Surrogate-model predictions

formula  functional  remark  work of separation [J/m²]
cubic strontium sulfide (100)/cubic hafnium oxide (111) interface  estimated r2SCAN+rVV10  -  0.61
cubic yttrium dodecaboride (111)/kagome CoSn (20-21) interface  estimated r2SCAN+rVV10  -  3.43
tetragonal V3B2 (201)/cubic germanium (110) interface  estimated r2SCAN+rVV10  this method failed a lab check: work of separation  3.07
Os(0001) on Y2SiO5(−111) (X2 oxyorthosilicate structure)  estimated r2SCAN+rVV10  this method failed a lab check: a work of adhesion's change between two substrates  1.3
orthorhombic Ag2BaSnSe4 (001)/tetragonal barium triselenide (001) interface  estimated r2SCAN+rVV10  -  0.65
bcc molybdenum (100)/tetragonal hafnium oxide (100) interface  estimated r2SCAN+rVV10  this method failed a lab check: work of separation  2.03
tetragonal dimolybdenum boride (101)/orthorhombic YGe (111) interface  estimated r2SCAN+rVV10  -  3.21
Sr(111) on TiSi2(010) (C49 structure)  estimated r2SCAN+rVV10  this method has passed no lab check, and failed one on pairs that react  1.81
hexagonal NbAu2 (10-10)/orthorhombic nickel monosilicide (111) interface  estimated r2SCAN+rVV10  -  4.07
orthorhombic zirconium monosilicide (001)/c-BN (110) interface  estimated r2SCAN+rVV10  this method failed a lab check: work of separation  1.75
Fm-3m LaS(100) on P4/nmm AgLaOS(102)  estimated r2SCAN+rVV10  this method failed a lab check: work of separation  1.36
cerium (001)/barium oxide (001) interface  estimated r2SCAN+rVV10  this method failed a lab check: a work of adhesion's change between two substrates  1.15